{"compound": "YIr", "space_group": "No. 166", "system": "neutral vacant Y site, yttrium chemical potential at its upper limit", "method": "ML-r²SCAN", "formation energy [eV]": 3.69}
{"compound": "Zr2SiSb", "space_group": "No. 194", "system": "neutral vacant Sb site, antimony chemical potential at its upper limit", "method": "ML-r2SCANh", "formation energy [eV]": 3.27}
{"compound": "Tb4Rh7Sb6", "space_group": "No. 229", "system": "neutral vacant Sb site, antimony chemical potential at its upper limit", "method": "ML-r2SCAN+rVV10", "formation energy [eV]": 2.49}
{"compound": "CeZr2P4", "space_group": "No. 12", "system": "neutral vacant P site, phosphorus chemical potential at its upper limit", "method": "ML-r²SCAN", "formation energy [eV]": 1.76}